crystal; symmetry; functional; estimated band gap [eV]
Fe4 K2 S3 Se3; Cmcm, orthorhombic; ML-GW (G0W0@HSE06); 2.12
Li3Fe2N3; P-3; ML-DD-r²SCANH with spin-orbit coupling; 2.16
Sr7LaZn2Sb5P2; P21/m; ML-HSE06; 0.73
C₂₀H₂₈Cl₂CuN₈O₁₂; P1̄, triclinic; ML-HSE06; 3.75
B10 Cs3 Mg12 N19; C2, monoclinic; ML-HSE06; 3.51
B1 Ba8 Bi1 Pt3 S9 Sr1; P3m1, trigonal; ML-HSE06; 1.19
Ag1 Hf2 O8 Te1; Cmmm, orthorhombic; ML-DD-r²SCANH with spin-orbit coupling; 2.43
Al3 Mg4 N12 P3 Zn2; P6̄, hexagonal; ML-HSE06; 3.73
Al3VO7; R3m; ML-evGW0; 6.55
Ca1 In2 S4; I422, tetragonal; ML-DD-RSH-CAM with spin-orbit coupling; 3.50
Ca2 F1 Nb2 O6; I4₁22, tetragonal; ML-HSE06; 0.16
O20 Si2 Sn3 Ti5; Cmm2, orthorhombic; ML-HSE06; 3.43
F11 Hf2 Pb1; Ibam, orthorhombic; ML-HSE06; 1.15
Na1 O6 Pb1 V1 Zr1; R3m, rhombohedral; ML-HSE06; 2.99
O8 Pb1 Se2 Sr1; I4̄, tetragonal; ML-HSE06; 5.00
K6Ba4Au12Se13; Im-3; ML-HSE06; 2.04